Task: estimate the ML-r2SCAN+rVV10 with HSE06 band edges result for a film of InAs(110) on LaTaO4(100).
Answer: Ev(InAs) - Ev(LaTaO4) 3.32 eV